Properties predicted by machine learning

Calculations on C8H16I2S2Se (space group #15) with ML-r²SCAN+rVV10 yield a density of states effective mass of holes of 8 m_0.

With ML-r2SCAN, we obtain for ClF·HF (space group P21/m) a density of states effective mass of holes of 7 m_0.

Calculations on Sr2MgAsP (space group #36) with ML-r²SCAN+rVV10 yield a density of states effective mass of holes of 1.0 m_0.

With ML-r2SCAN, we obtain for AgRuSbN6 (space group #163) a density of states effective mass of holes of 3.2 m_0.

With ML-r²SCAN+U, we obtain for YSe2H (space group #166) a density of states effective mass of holes of 1.2 m_0.

With ML-r²SCAN+rVV10, we obtain for AgInO(AsO4) (space group #14) a density of states effective mass of holes of 8 m_0.

With ML-r2SCAN, we obtain for Ho4O4(HO3)Cl (space group #14) a density of states effective mass of holes of 7 m_0.

Calculations on ZrUF6 (space group #166) with ML-r²SCAN+U yield a density of states effective mass of holes of 9 m_0.